# A fitted model's guesses (not first-principles results)

We ran ML-DFT-r2SCAN on HgBeS2 in Cmc21 and found that its largest phonon band gap is 84 cm⁻¹.
When Ba3CuAs2O9 in Cmc2_1 is calculated with ML-DFT-r2SCAN, the hydrostatic pressure coefficient of the energy gap is -4 meV/GPa.